1. Cl<sub>3</sub>CuK<sub>2</sub> (P2<sub>1</sub>): ML-r²SCAN+rVV10 effective mass of electrons 0.49 m₀
2. C<sub>13</sub>H<sub>6</sub>O<sub>4</sub>S<sub>5</sub> (Cm): ML-r²SCAN+rVV10 effective mass of electrons 5.6 m₀